## amorphous (SiO2)0.633(TiO2)0.347(Nb2O5)0.02
ML-r2SCAN+rVV10 results
remark: a learned potential made the glass
elastic modulus: 66 GPa